At the ML-r2SCAN+U and HSE06 level, Ca₄VO₅ [I4/m, no. 87] shows a low-frequency dielectric constant of 12.6. At the ML-r2SCAN and r2SCAN+rVV10 level, CsBaAg₂I₅ [I4₁/acd, no. 142] shows a low-frequency dielectric constant of 9.5.